Machine-learning estimates, not calculations

Crystal; Theory; Remark; Ideal work of separation [J m-2]
CsO(010) (Immm) with a CuAl2(101) (I4/mcm) overlayer; ML-estimated r2SCAN+rVV10; this method failed a lab check: work of separation; 0.79
P6/mmm FeSn(10-10) on Fm-3m Na2S(111); ML-estimated r2SCAN+rVV10; this method failed a lab check: work of separation; 0.4
Ag(001)/lithiophosphate-type Li3PO4(010); ML-estimated r2SCAN+rVV10; this method failed a lab check: a work of adhesion's change between two substrates; 0.53
Y2Si2O7(110) (C2/m) with a HfSi(210) (Pnma) overlayer; ML-estimated r2SCAN+rVV10; this method failed a lab check: work of separation; 1.08
Bi2TeO5(100) (Aem2) with a Cu3VSe4(110) (P-43m) overlayer; ML-estimated r2SCAN+rVV10; -; 0.51
Ta(100) (Im-3m) with a Cu(100) (Fm-3m) overlayer; ML-estimated r2SCAN+rVV10; -; 3.8
Sr2B2O5(001) (P21/c) with a Rb2Se3(010) (Cmc21) overlayer; ML-estimated r2SCAN+rVV10; -; 0.49
I4/mmm OsAl2(001) on R-3m RbLaS2(0001); ML-estimated r2SCAN+rVV10; -; 0.16
InGaSb2(112) (P-4m2) [zincblende (110)] with an YH2(111) (Fm-3m) overlayer; ML-estimated r2SCAN+rVV10; this method failed a lab check: work of separation; 1.18
Ni3Se2(10-11) (R32) with a Mo3B2(201) (P4/mbm) overlayer; ML-estimated r2SCAN+rVV10; -; 2.48
Cmcm HfSi2(001) on Im-3m Na(110); ML-estimated r2SCAN+rVV10; -; 1
V3B2(201) (P4/mbm) with a FeNi(001) (P4/mmm) overlayer; ML-estimated r2SCAN+rVV10; -; 5.34